Properties predicted by machine learning for possibly hypothetical materials (not first-principles results)

Compound  Theory  Remark  Electron Schottky barrier [eV]
ML HfS2 supported on NbSe2  ML-r²SCAN+rVV10 with HSE06 band edges  this method failed a lab check  0.83